Output of a DFT surrogate for possibly hypothetical materials.

[ML-r²SCAN] (0001) trigonal V₂ScK₂RbO₈ surface (P3̄m1, No. 164): surface energy σ = 0.42 J/m2
[ML-r2SCAN+rVV10] (001) triclinic Ca(ClO₄)₂·4H₂O surface (P1̄, No. 2): surface energy σ = 0.20 J/m2